# Estimates from a network trained on simulations for known or invented materials (not calculations)

Sc2Si2O7 (Fd-3m), interstitial Co; an ML model of the study of a defect (r2SCAN, against HSE06's band edges) (remark: further charges may be stable); mid-gap defect formation energy in the most favourable chemical-potential limit 4.62 eV
orthorhombic Tb2Se3 (Pnma, No. 62), praseodymium substitutional on terbium, at the allowed chemical potentials that minimize its formation energy; ML-r2SCAN with HSE06 band edges (remark: further charges may be stable); defect formation enthalpy with the Fermi energy at midgap 0.07 eV
monoclinic SrScRhS4 (P2_1/m, No. 11), magnesium at an interstitial site; an ML model of the study of a defect (r2SCAN, against HSE06's band edges) (remark: further charges may be stable); mid-gap defect formation energy in the most favourable chemical-potential limit 2.12 eV
cubic Er2MgS4 (Fd-3m, No. 227), hydrogen at an interstitial site; an ML model of the study of a defect (r2SCAN+rVV10, against HSE06's band edges) (remark: further charges may be stable); mid-gap defect formation energy in the most favourable chemical-potential limit 1.37 eV
monoclinic ordered ZnGeAs0.5P1.5 (C2, No. 5), missing phosphorus atom, at the allowed chemical potentials that minimize its formation energy; ML-r2SCAN with HSE06 band edges (remark: further charges may be stable); defect formation enthalpy with the Fermi energy at midgap 1.62 eV
monoclinic ZnP2O4 (P2_1/c, No. 14), zinc self-interstitial, at the allowed chemical potentials that minimize its formation energy; ML-r2SCAN+rVV10 with HSE06 band edges (remark: further charges may be stable); defect formation enthalpy with the Fermi energy at midgap 3.02 eV
cubic ordered ZnSe0.875S0.125 (F-43m, No. 216), tin substitutional on zinc, at the allowed chemical potentials that minimize its formation energy; ML-r2SCAN with HSE06 band edges (remark: further charges may be stable); defect formation enthalpy with the Fermi energy at midgap 1.16 eV
InSiTe3 (C2/m), Bi on Te's site, in the growth that favours it most; ML-r2SCAN+rVV10 with HSE06 band edges (remark: further charges may be stable); defect formation enthalpy with the Fermi energy at midgap 1.08 eV
Ti3GeO8 (C222), Au on Ti's site; an ML model of the study of a defect (r2SCAN, against HSE06's band edges) (remark: further charges may be stable); mid-gap defect formation energy in the most favourable chemical-potential limit 3.64 eV
Ga2SbSe2 (I41md), Sb vacancy, in the growth that favours it most; ML-r2SCAN+rVV10 with HSE06 band edges (remark: further charges may be stable); defect formation enthalpy with the Fermi energy at midgap 1.83 eV
cubic Sm3Cu3Sb4 (I-43d, No. 220), silver at an interstitial site; an ML model of the study of a defect (r2SCAN, against HSE06's band edges) (remark: further charges may be stable); mid-gap defect formation energy in the most favourable chemical-potential limit 2.04 eV
monoclinic NbVO5 (P2_1/c, No. 14), vanadium on the niobium site, at the allowed chemical potentials that minimize its formation energy; ML-r2SCAN with HSE06 band edges (remark: further charges may be stable); defect formation enthalpy with the Fermi energy at midgap 0.21 eV
tetragonal GaF3 (P4/nmm, No. 129), gallium self-interstitial, at the allowed chemical potentials that minimize its formation energy; ML-r2SCAN with HSE06 band edges (remark: further charges may be stable); defect formation enthalpy with the Fermi energy at midgap -0.21 eV
orthorhombic AlSiCN (Pmn2_1, No. 31), magnesium substitutional on silicon; an ML model of the study of a defect (r2SCAN, against HSE06's band edges, with one trapped carrier's self-interaction removed) (remark: further charges may be stable); mid-gap defect formation energy in the most favourable chemical-potential limit 2.38 eV
monoclinic YTa3N6 (P2_1/m, No. 11), tellurium at an interstitial site; an ML model of the study of a defect (r2SCAN, against HSE06's band edges) (remark: further charges may be stable); mid-gap defect formation energy in the most favourable chemical-potential limit 6.36 eV
monoclinic Sr2InTaO6 (C2/m, No. 12), lithium substitutional on strontium, at the allowed chemical potentials that minimize its formation energy; ML-r2SCAN with HSE06 band edges (remark: further charges may be stable); defect formation enthalpy with the Fermi energy at midgap 0.43 eV
rhombohedral ordered InAs0.5P0.5 (R3m, No. 160), iron substitutional on indium, at the allowed chemical potentials that minimize its formation energy; ML-r2SCAN+rVV10 with HSE06 band edges (remark: further charges may be stable); defect formation enthalpy with the Fermi energy at midgap 1.57 eV
cubic ordered Ga0.25Al0.75P (P-43m, No. 215), silicon substitutional on aluminum; an ML model of the study of a defect (r2SCAN, against HSE06's band edges, with one trapped carrier's self-interaction removed) (remark: further charges may be stable); mid-gap defect formation energy in the most favourable chemical-potential limit -0.09 eV
orthorhombic SrGa2Se4 (Fddd, No. 70), gallium self-interstitial, at the allowed chemical potentials that minimize its formation energy; ML-r2SCAN with HSE06 band edges (remark: further charges may be stable); defect formation enthalpy with the Fermi energy at midgap 1.41 eV
orthorhombic CuAcSe2 (Pnma, No. 62), actinium on the copper site, at the allowed chemical potentials that minimize its formation energy; ML-r2SCAN+rVV10 with HSE06 band edges (remark: further charges may be stable); defect formation enthalpy with the Fermi energy at midgap 3.62 eV
LiAgSiTe3 (Cc), interstitial H; an ML model of the study of a defect (r2SCAN+rVV10, against HSE06's band edges) (remark: further charges may be stable); mid-gap defect formation energy in the most favourable chemical-potential limit 1.32 eV
hexagonal ZnTe (P6_422, No. 181), palladium at an interstitial site; an ML model of the study of a defect (r2SCAN+rVV10, against HSE06's band edges) (remark: further charges may be stable); mid-gap defect formation energy in the most favourable chemical-potential limit 1.02 eV
C9H12N4S2 (Fdd2), interstitial N, in the growth that favours it most; ML-r2SCAN+rVV10 with HSE06 band edges (remark: further charges may be stable); defect formation enthalpy with the Fermi energy at midgap 2.68 eV
orthorhombic CdBeS2 (Pca2_1, No. 29), phosphorus substitutional on sulfur; an ML model of the study of a defect (r2SCAN+rVV10, against HSE06's band edges, with one trapped carrier's self-interaction removed) (remark: further charges may be stable); mid-gap defect formation energy in the most favourable chemical-potential limit 0.92 eV
Ca3MgO4 (Cmmm), Ce on Ca's site, in the growth that favours it most; ML-r2SCAN with HSE06 band edges (remark: further charges may be stable); defect formation enthalpy with the Fermi energy at midgap -0.96 eV
trigonal CsSb(AsO4)2 (P-3, No. 147), nitrogen substitutional on oxygen, at the allowed chemical potentials that minimize its formation energy; ML-r2SCAN with HSE06 band edges (remark: further charges may be stable); defect formation enthalpy with the Fermi energy at midgap 4.23 eV
Sn3SiO8 (P3221), Al on Sn's site, in the growth that favours it most; ML-r2SCAN with HSE06 band edges (remark: further charges may be stable); defect formation enthalpy with the Fermi energy at midgap 1.28 eV
tetragonal Ga2GeSe (I-42d, No. 122), nitrogen substitutional on selenium, at the allowed chemical potentials that minimize its formation energy; ML-r2SCAN with HSE06 band edges (remark: further charges may be stable); defect formation enthalpy with the Fermi energy at midgap 1.70 eV
hexagonal Mg3AsN (P6_3/mmc, No. 194), missing arsenic atom, at the allowed chemical potentials that minimize its formation energy; ML-r2SCAN with HSE06 band edges (remark: further charges may be stable); defect formation enthalpy with the Fermi energy at midgap 1.04 eV
Ba5HgTe6 (P21/c), interstitial Hg, in the growth that favours it most; ML-r2SCAN+rVV10 with HSE06 band edges (remark: further charges may be stable); defect formation enthalpy with the Fermi energy at midgap 1.04 eV
benitoite-type BaSi4O9, lanthanum substitutional on barium, at the allowed chemical potentials that minimize its formation energy; ML-r2SCAN with HSE06 band edges (remark: further charges may be stable); defect formation enthalpy with the Fermi energy at midgap 0.23 eV
tetragonal ordered Cu3Ta0.2Nb0.8S4 (P-4, No. 81), zinc substitutional on niobium; an ML model of the study of a defect (r2SCAN, against HSE06's band edges, with one trapped carrier's self-interaction removed) (remark: further charges may be stable); mid-gap defect formation energy in the most favourable chemical-potential limit 1.48 eV